| formula | space group | functional | rigidity modulus [GPa] |
|---|---|---|---|
| Be2PoTe | No. 122 | ML-r2SCAN+rVV10 | 38.0 |
| Mg3Sc2Ga3 | Pmmm | ML-r2SCAN | 47.1 |